Estimated by a model fitted to DFT

β-Ga2O3, F_{O}-Li_{i} complex
functional: estimated HSE06
binding energy (positive if they attract) (F_O(+1) + Li_i(+1) → F_O–Li_i(+2)): -0.39 eV

α-GaN, C_{N}-C_{i} complex
functional: estimated HSE06
remark: shallow levels aren't counted
transition level above valence band (+2/+1): 0.1 eV

wurtzite ZnO (No. 186), C_{O}-Li_{Zn} complex
functional: ML-estimated HSE06
binding energy (positive if they attract) (C_O(+4) + Li_Zn(0) + h⁺ → C_O–Li_Zn(+5)): 4.02 eV

zinc blende GaP, F_{P}-Si_{Ga} complex
functional: ML-HSE06
remark: shallow levels aren't counted
transition level above valence band (+1/-1): 1.51 eV